Rough figures, taken from calculations and perturbed at random

Crystal & Symmetry & System & Functional & Remark & Result \\
\hline
NiSi2 & Fm-3m & In migration by the vacancy mechanism, fluorite-type, on Ni's site, paired with a vacancy of Ni & approximate r²SCAN & In r2SCAN the search met a form with two or more host atoms on other elements' sites, 3.3 eV under the path's top & barrier to long-range migration in three dimensions 3.36 eV \\
MoS2 & P63/mmc & Pd migration by the interstitial mechanism, bulk 2H, charge 0 & approximate HSE06 & - & migration barrier in the (0 0 1) plane 0.7 eV \\
zircon-type ZrSiO$_4$ & I4$_1$/amd & interstitial nitrogen diffusion, q=+3 & approximate HSE06 & - & barrier to long-range migration in three dimensions 2.82 eV \\
zincblende aluminum arsenide & F$\bar{4}$3m & interstitial bromine diffusion, q=-1 & approximate HSE06 & - & barrier to long-range migration in three dimensions 0.63 eV \\
SiO2 & P3221 & H migration by the interstitial mechanism, α-quartz, charge +1 & approximate r²SCAN & - & energy barrier for migration along [0 0 1] 0.2 eV \\
fluorite-type cobalt disilicide & Fm$\bar{3}$m & cobalt-vacancy-assisted migration of cobalt-site titanium & approximate r²SCAN & - & barrier to long-range migration in three dimensions 2.81 eV \\
hcp ruthenium & P6$_3$/mmc & ruthenium-vacancy-assisted migration of ruthenium-site indium & approximate r²SCAN & - & barrier to long-range migration in three dimensions 2.51 eV \\
zincblende gallium phosphide & F$\bar{4}$3m & interstitial molybdenum diffusion, q=0 & approximate r²SCAN & If the spin changes on the way, to 4 unpaired electrons, the barrier in r2SCAN could be as low as 1.72 eV; If the spin changes on the way, to 4 unpaired electrons, the barrier in HSE06 could be as low as 1.74 eV; If the spin changes on the way, to 2 unpaired electrons, the barrier in r2SCAN in the smaller cell could be as low as 2.10 eV & barrier to long-range migration in three dimensions 2.45 eV \\
fcc copper & Fm$\bar{3}$m & copper-vacancy-assisted migration of copper-site gold & approximate r²SCAN & - & barrier to long-range migration in three dimensions 0.43 eV \\
garnet YAG & Ia$\bar{3}$d & interstitial arsenic diffusion, q=-1 & approximate r²SCAN & In r2SCAN a form with the displaced host atom further from the guest, or the host further rearranged, lies up to 0.4 eV below the lowest compact form; The lowest form's or the saddle's largest moves, in the smaller cell and then in HSE06, add up to over 0.8 Å, so HSE06's value is less sure & barrier to long-range migration in three dimensions 1.07 eV \\
zincblende zinc sulfide & F$\bar{4}$3m & interstitial hafnium diffusion, q=+4 & approximate r²SCAN & In r2SCAN a form with the displaced host atom further from the guest, or the host further rearranged, lies up to 0.3 eV below the lowest compact form & barrier to long-range migration in three dimensions 1.13 eV \\
tetragonal strontium titanate & I4/mcm & interstitial gallium diffusion, q=+3 & approximate r²SCAN & - & barrier to long-range migration in three dimensions 0.08 eV \\
Si & Fd-3m & O migration by the vacancy mechanism, diamond-cubic, on Si's site, paired with a vacancy of Si, charge -1, unpaired electrons: 1 & approximate r²SCAN & The program warned of excitonic_instability at the lowest form or on the highest hop, so an electronic state may not be the lowest; In HSE06 the form with 3 unpaired electrons is 0.09 eV lower, and its own barrier is 2.28 eV & barrier to long-range migration in three dimensions 1.39 eV \\